Predictions of a model fitted to DFT for possibly hypothetical materials

With ML-r2SCAN+rVV10, we obtain for Fm-3m CaSe(100) on Fm-3m NaF(100) (remark: this method failed a lab check) a work of separation of 0.38 J/m2. With ML-r2SCAN, we obtain for Sc3Ni2Zn (space group Amm2) a ħω_p of 3.53 eV.